README: all listed values are machine-learned estimates of what the stated method would give and should not be cited as calculations or measurements. Some random noise has been added.

For interstitial O next to interstitial Ta in zinc-blende SiGe (F-43m, an ordered alloy), estimated HSE06 hybrid DFT gives the binding energy E_b (energy released on pairing) for neutral defects as 0.6 eV.
When the vacancy-centred SeSb3V cluster in diamond-cubic Ge (Fd-3m) is treated with estimated HSE06 hybrid DFT, the vacancy-dopant cluster binding energy (amount by which the neutral cluster lies below all its isolated neutral parts) is 6.8 eV.
Here the complex binding energy (isolated defects minus complex) for neutral defects for the hydrogen–fluorine complex (H<sub>Si</sub>–F<sub>Ge</sub>) in zinc-blende SiGe (chemically ordered alloy) is given by estimated HSE06 hybrid DFT as 2.7 eV.
Going by estimated r2SCAN meta-GGA, the segregation energy (minimum dopant energy over interface sites minus its energy within the semiconductor) for an interstitial palladium atom at the interface of Fe3Si on Si(111) (remark: an idealized interface) should be about -2.1 eV.
Applied to the Cu(111)/TaN(11-20) (ε-TaN structure) boundary decorated with 3.8 atoms of chromium per square nanometre (remark: not checked against measurements), estimated r2SCAN meta-GGA gives the impurity-modified work of separation as 1.0 J m⁻².
Property: binding energy (positive if they attract) (between neutral defects); system: a H–Bi defect pair (Hᵢ–Bi(As)) in CuAu-I ordered In₀.₅Ga₀.₅As (chemically ordered alloy); estimated HSE06 hybrid DFT value: 0.2 eV.
Next is a Be(La)-S(i) pair in rhombohedral lanthanum aluminum oxide (R-3c), where estimated HSE06 hybrid DFT puts the binding energy (positive if they attract) (between neutral defects) at about 3.2 eV.
The estimated HSE06 hybrid DFT prediction for the pairing energy for neutral pair from neutral constituents (isolated defects minus complex) of a substitutional Cu atom adjacent to the Co interstitial in Si is 1.76 eV.
System: the As3V cluster in α-Ge with a single gold interstitial attached (remark: all defects neutral); functional: estimated HSE06 hybrid DFT; binding energy of the added interstitial: 3.60 eV.
Our estimated HSE06 hybrid DFT estimate of the neutral binding energy (referenced to the two isolated neutral defects, positive if pairing is favoured) for 1L WSe2 with the nitrogen-on-Se substitution sitting right next to the Sb_W substitutional defect is 1.0 eV.
Q: What is the estimated HSE06 hybrid DFT complex binding energy for neutral defects (positive if bound) for Ru on Si's site next to Ti on Si's site in diamond cubic Si (Fd-3m)? A: 1.1 eV.
The predicted neutral-interstitial binding energy for the complex formed when one lithium atom in an interstitial position joins a vacancy whose nearest neighbours include two Se in diamond cubic silicon (Fd$\bar{3}$m), using estimated HSE06 hybrid DFT, is 1.87 eV.
For reference, the estimated HSE06 hybrid DFT overall cluster binding energy (all species neutral, positive when more stable than the fully separated parts) for the SeSiV complex in Ge is 2.50 eV.
The predicted separation energy per unit area (after relaxation, impurity kept on the side that minimizes the energy) for SnO2(101) (rutile structure) covered first with sulfur at 1/2 monolayer coverage and then with Pt(111) (remark: this method failed a lab check: a work of adhesion's change between two substrates), using estimated r²SCAN+rVV10, is about 0.8 J m⁻².
For the defect in α-Ge made by adding a single molybdenum interstitial to a complex of one vacancy and two Ga on adjoining lattice sites (remark: all defects neutral), we find the estimated HSE06 hybrid DFT interstitial trapping energy to be 2.9 eV.
Estimated HSE06 hybrid DFT pair binding energy (neutral pair from neutral constituents, energy released on pairing) for the Cl-Fe pair (Cl_S–Fe_i) in 2H-MoS2: 0.4 eV.
For the NiAl(110)/Ti2N(110) (anti-rutile structure) junction incorporating 4.8 atoms/nm² of aluminum (remark: this method has passed no lab check, and failed one on pairs that react), the relaxed work of separation (impurity left on the energetically preferred surface) expected from estimated r²SCAN+rVV10 is 2.9 J m⁻².
System: tin substituting for Ge sitting between the amorphous HfO2 film and the Ge(001) surface (remark: an idealized interface; a learned potential made the glass); functional: estimated r2SCAN meta-GGA; interfacial segregation energy: -0.5 eV.
